Estimates for ideal, clean interfaces

- film of Be(0001) on rutile-structured RuO2(110): estimated r²SCAN+rVV10 (remark: this method has passed no lab check, and failed one on pairs that react) interfacial cleavage energy 3.87 J/m²
- film of Pt(111) on TiSi2(111) (C54 type): estimated r²SCAN+rVV10 (remark: this method has passed no lab check, and failed one on pairs that react) interfacial cleavage energy 4.09 J/m²
- film of Ni(001) on B-ended CuAl2-structured Mo2B(001): estimated r²SCAN+rVV10 (remark: this method has passed no lab check, and failed one on pairs that react) interfacial cleavage energy 4.52 J/m²
- Ni3Sn4(001)/LiPd(10-10) interface: estimated r²SCAN+rVV10 work of separation (WoS) 2.78 J/m²